Mg7Mn6Co6Si3Ge6 (P6/mmm, no. 191), v_Ge^×, Ge-rich | ML-DFT (r2SCAN) | defect formation energy without geometry optimisation 2.3 eV
SrAc2O4 (Fd-3m, no. 227), v_O^×, O-rich | ML-DFT (r2SCAN) | defect formation energy without geometry optimisation 7 eV